Estimated by a model fitted to DFT

crystal	space group	case	functional	remark	result
monoclinic ZrO2	-	Ti substituting for Zr immediately neighbouring substitutional W on the Zr site	estimated HSE06	-	defect-pair binding energy for Ti_Zr(0) + W_Zr(+2) → Ti_Zr–W_Zr(+2) 0.25 eV
silicon	-	B interstitial in charge state 0	surrogate r2SCAN	-	migration barrier 0.76 eV
rutile SnO2	P42/mnm	Al_Sn-P_Sn pair	ML-predicted HSE06	-	energy gain upon Al_Sn(0) + P_Sn(+1) → Al_Sn–P_Sn(+1) 0.51 eV
4H-SiC	-	complex of B substituting for C and Ga on the C site	surrogate HSE06	-	neutral binding energy 1.28 eV
wurtzite AlN	-	nearest-neighbor pair of Ge in place of one Al atom and Fe in place of one Al atom	surrogate HSE06	-	complex binding energy for total charge -2 -0.07 eV
wurtzite ZnO	-	La_Zn-V_O complex	surrogate HSE06	-	complex binding energy with E_F at the conduction band's bottom 0.29 eV
wurtzite GaN	-	Mo at a site normally held by Ga and the Mn-on-Ga substitution side by side	ML-HSE06	shallow levels aren't counted	ε(+2/+1) − E_V 1.34 eV
zinc-blende SiGe	F-43m	tin replacing a germanium atom beside indium at a germanium site, an ordered alloy	surrogate HSE06	-	binding energy associated with In_Ge(-1) + Sn_Ge(0) → In_Ge–Sn_Ge(-1) -0.02 eV
cubic Sc2O3	Ia-3	complex of a Na_Sc substitution and a Sb_Sc substitution	ML-HSE06	shallow levels aren't counted	(-2/-4) level measured from the valence band maximum 5.57 eV
monoclinic HfO2	P21/c	complex of As replacing a Hf atom and P in place of one Hf atom	estimated HSE06	-	complex binding energy, As_Hf(-3) + P_Hf(-3) → As_Hf–P_Hf(-6) -0.5 eV
θ-Al2O3	-	F occupying one O site next to the C_Al substitutional defect	ML-estimated HSE06	-	reaction energy gain for C_Al(-1) + F_O(-1) → C_Al–F_O(-2) 3.1 eV
orthorhombic YF3	-	-1 state of Ga on F moving with a neighbouring V_F	estimated r2SCAN	-	migration energy 1.86 eV
alpha-quartz SiO2	-	one Sr atom in place of a host Si atom and one B atom in place of a host Si atom on neighbouring sites	ML-HSE06	shallow levels aren't counted	-2/-3 thermodynamic level (from VBM) 5.01 eV
2H-MoS2	-	Hf on Mo's site next to Ta on Mo's site	ML-estimated HSE06	-	binding energy for Hf_Mo(-1) + Ta_Mo(-1) → Hf_Mo–Ta_Mo(-2) -0.45 eV
hexagonal La2O3	P-3m1	substitutional Zr on the La sublattice paired with an extra, interstitial H atom	ML-HSE06	-	binding energy for Zr_La(+1) + H_i(+1) → Zr_La–H_i(+2) 0.4 eV
CoSi2	Fm-3m	Mn_Si + V_Si complex, fluorite-type	ML-predicted r2SCAN	-	migration barrier 1.89 eV